ML-HSE06 + spin-orbit coupling predicts that the In0.3125Al0.6875As0.3125P0.6875/Al0.875Ga0.125As0.6875P0.3125 heterojunction on InAs(001) (remark: this method failed a lab check) has an Ec(Al0.875Ga0.125As0.6875P0.3125) - Ec(In0.3125Al0.6875As0.3125P0.6875) of -0.08 eV.
an ML model of a dielectric-dependent hybrid + spin-orbit coupling predicts that the Sr0.5Pb0.5Hf0.25Ge0.75O3/YIn0.25Al0.75O3 heterojunction on Sr0.5Pb0.5Hf0.25Ge0.75O3(001) (remark: this method failed a lab check) has an Ec(YAl0.75In0.25O3) - Ec(Sr0.5Pb0.5Hf0.25Ge0.75O3) of 2.49 eV.
ML-DFT (r2SCAN) gives a-Ca71Zr21La8 (remark: a learned potential made the glass) a formation energy relative to the pure elements of 0.17 eV per atom.
ML-r2SCAN+rVV10 gives Mg4TcIn8Sn3N16 (I-4m2) a bulk elastic modulus of 145 GPa.
ML-DFT (r2SCAN) predicts that a (001) slab of C8H16N2S4 (P2_1/c, no. 14) has a valence band maximum below the vacuum level of 5.18 eV.
ML-hybrid DFT (HSE06) predicts that the point defect Cu_Zn in ordered Cd0.5Zn0.5Se (P-4m2, no. 115) (remark: further charges may be stable) has a donor level (+/0) above Ev of 0.01 eV.
ML-DFT (r2SCAN) predicts that melt-quenched amorphous Si0.5Al0.42Ca0.08O0.21N (remark: a learned potential made the glass) has a static dielectric constant ε0 of 9.9.
ML-r2SCAN+rVV10 predicts that IrO2(110) (P4_2/mnm) on top of LuNiSb(110) (F-43m) (remark: this method failed a lab check) has a work of separation W_sep of 3.13 J/m2.
ML-DFT (r2SCAN) predicts that magnesium hafnium nitride (MgHfN2) (I-42d, no. 122) (300 K) has a kL (no isotope scattering) of 45 W/mK.
ML-r2SCAN+rVV10 predicts that LiPb(10-11) (R-3m) on top of Sm2O2S(0001) (P-3m1) (remark: this method failed a lab check) has a work of separation W_sep of 0.76 J/m2.
ML-r2SCAN with HSE06's shift predicts that melt-quenched amorphous Hf0.42Zr0.38La0.2O1.18N0.48 (remark: a learned potential made the glass; this method failed a lab check) has an estimated optical band gap (Tauc) of 3.50 eV.
ML-r2SCAN with HSE06 band edges gives a TiRe/ZnS(110) Schottky contact (remark: this method failed a lab check) an electron injection barrier of 1.08 eV.
ML-DFT (r2SCAN) gives zirconium oxide (Zr3O) (R32, no. 155) a direction-averaged coefficient of linear thermal expansion (CLTE) at room temperature of 7.0 ppm/°C.
an ML model of a dielectric-dependent hybrid + spin-orbit coupling gives the β-AlGaO3/β-Ga1.25Al0.75O3 heterojunction on β-Al0.25In0.5Ga1.25O3(010) (remark: this method failed a lab check) an Ec(β-Al0.75Ga1.25O3) - Ec(β-AlGaO3) of -0.28 eV.
ML-r2SCAN+rVV10 predicts that amorphous Mg23Se62Sn15 (remark: a learned potential made the glass) has a mass density ρm of 4.57 g/cm^3.
ML-r2SCAN+rVV10 predicts that cesium calcium cerium sulfide (Cs2CaCeS4) (P2/m, no. 10) has a hole mass of 1.41 mₑ.
ML-DFT (r2SCAN) gives amorphous Si90C5N5 at 1.986 g/cm³ (remark: a learned potential made the glass) a static dielectric constant ε0 of 15.0.
ML-DFT (r2SCAN) predicts that amorphous SiO2/HfO2 with an oxide layer of 50% Th and 50% Mo (remark: a learned potential made the glass; this method failed a lab check; the HfO2 is largely crystalline) has a threshold voltage shift of -0.285 V.
ML-r2SCAN+U+rVV10 predicts that magnesium nickel cobalt oxide (MgNi3CoO6) (P-1, no. 2) has a static εr of 11.9.
ML-DFT (r2SCAN) gives dysprosium platinum germanide (Dy2Pt3Ge2) (C2/m, no. 12) a plasma energy ħω_p of 3.48 eV.
ML-r2SCAN+rVV10 gives melt-quenched amorphous SiO2-HfO2 (36 mol% HfO2, balance SiO2) (remark: a learned potential made the glass) an elastic modulus of 77 GPa.
ML-r2SCAN+rVV10 gives Ba3Bi2Te2S4 (R-3m) an effective mass of electrons of 0.258 mₑ.
ML-r2SCAN+rVV10 predicts that MoTe2(001) (P2_1/m) on top of Sc3InN(100) (Pm-3m) (remark: this method failed a lab check) has a work of separation W_sep of 1.41 J/m2.
ML-DFT (r2SCAN) gives C20H18OS (Pnna, no. 52) an ε_inf of 3.06.
ML-r2SCAN+rVV10 gives bilayer HgAsSe3 (remark: this method failed a lab check) an ideal work of separation of 0.293 J/m2.
ML-DFT (r2SCAN) predicts that Na6BSbO6 (R3m, no. 160) has a hole mass of 12.3 mₑ.
ML-DFT (r2SCAN) predicts that Rb2InAlSn4 (P21) has an effective mass of electrons of 0.29 mₑ.
ML-r2SCAN+rVV10 with HSE06 band edges predicts that the AuAl2(111)–ML BiOCl interface (remark: this method failed a lab check) has an electron injection barrier of -0.37 eV.
ML-DFT (r2SCAN) gives a K/4H-SiC(0001) Schottky contact an interface energy per unit area of 2.26 J/m2.
ML-DFT (r2SCAN) gives MgTiMoO6 (P312) an estimated band gap Eg of 2.49 eV.
ML-DFT (r2SCAN) gives K2Rh3TeO12 (R3m, no. 160) an estimated band gap Eg of 0.00 eV.
ML-r2SCAN+rVV10 predicts that SrS(100) (Fm-3m) on top of Ba2SnO4(001) (I4/mmm), lattice match 2 (remark: this method failed a lab check) has a work of separation W_sep of 0.52 J/m2.